Surrogate-model predictions

We ran ML-r²SCAN+rVV10 on tetragonal FePt(101) on monoclinic Hf2Te(100) and found that its work of separation (WoS) is 2.67 J m-2. When I4/mmm Ba3In2O6(001) on F-43m ZnTe(100) is calculated with ML-r²SCAN+rVV10, the work of separation (WoS) is 0.91 J m-2. When orthorhombic GdScO3(001) on mullite-type Bi2Al4O9(100) is calculated with ML-r²SCAN+rVV10, the work of separation (WoS) is 0.87 J m-2. When tetragonal CoPt(101) on tetragonal Y2BiO2(101) is calculated with ML-r²SCAN+rVV10, the work of separation (WoS) is 1.66 J m-2. When hexagonal TaB2(10-11) on orthorhombic FeSe2(101) is calculated with ML-r²SCAN+rVV10 (remark: this method failed a lab check: work of separation), the work of separation (WoS) is 1.17 J m-2. When B2 SmRh(100) on simple cubic Po(100) is calculated with ML-r²SCAN+rVV10, the work of separation (WoS) is 2.27 J m-2. We ran ML-r²SCAN+rVV10 on cubic Co2MnSi(110) on monoclinic Ta2Se3(10-1) and found that its work of separation (WoS) is 1.28 J m-2. When the interface between La(111) and BaO-terminated BaTiO3(001) is calculated with ML-r²SCAN+rVV10 (remark: this method failed a lab check: a work of adhesion's change between two substrates), the interfacial cleavage energy is 0.99 J m-2. We ran ML-r²SCAN+rVV10 on columbite-type CaNb2O6(100) on cubic GaAs(110) and found that its work of separation (WoS) is 0.42 J m-2. When tetragonal Mo5Si3(101) on orthorhombic Si2N2O(100) is calculated with ML-r²SCAN+rVV10 (remark: this method failed a lab check: work of separation), the work of separation (WoS) is 3.06 J m-2. We ran ML-r²SCAN+rVV10 on Fm-3m RbCl(100) on Cc Ga2Se3(010) and found that its work of separation (WoS) is 0.29 J m-2. When Fm-3m Ir(110) on Pm-3m ZrIr3(111) is calculated with ML-r²SCAN+rVV10, the work of separation (WoS) is 5.03 J m-2. When trigonal BaMg2Sb2(10-11) on SiO2(101) [I-42d] is calculated with ML-r²SCAN+rVV10, the work of separation (WoS) is 1.58 J m-2. When rhombohedral PdCoO2(01-15) on face-centered cubic Pd(111) is calculated with ML-r²SCAN+rVV10, the work of separation (WoS) is 2.64 J m-2. When cubic Ca3BiN(110) on orthorhombic Sc2Te3(001) is calculated with ML-r²SCAN+rVV10, the work of separation (WoS) is 0.84 J m-2. When I4/mmm Mn2Au(001) on P63/mmc Be(10-10) is calculated with ML-r²SCAN+rVV10, the work of separation (WoS) is 3.51 J m-2. We ran ML-r²SCAN+rVV10 on cubic TaN(100) on monoclinic In2Ge2O7(111) (remark: this method failed a lab check: work of separation) and found that its work of separation (WoS) is 2.17 J m-2. We ran ML-r²SCAN+rVV10 on tetragonal CuAl2(110) on NaCl-type PaAs(100) and found that its work of separation (WoS) is 1.85 J m-2. When tetragonal PtS(110) on zircon-type CaCrO4(110) is calculated with ML-r²SCAN+rVV10, the work of separation (WoS) is 0.61 J m-2. When hexagonal TaS2(0001) on orthorhombic Ru2Si(010) is calculated with ML-r²SCAN+rVV10, the work of separation (WoS) is 1.72 J m-2. We ran ML-r²SCAN+rVV10 on tetragonal Mn2Au(103) on rhombohedral NaTlO2(10-14) (remark: this method failed a lab check: work of separation) and found that its work of separation (WoS) is 2.62 J m-2. We ran ML-r²SCAN+rVV10 on orthorhombic CuSe2(101) on cubic FeCo(110) and found that its work of separation (WoS) is 2.59 J m-2. We ran ML-r²SCAN+rVV10 on tetragonal Ni2B(110) on cubic InP(111)A (remark: this method failed a lab check: work of separation) and found that its work of separation (WoS) is 2.86 J m-2. When I4/mcm TiSb2(112) on P63/mmc MoS2(0001) is calculated with ML-r²SCAN+rVV10 (remark: this method failed a lab check: work of separation), the work of separation (WoS) is 0.48 J m-2.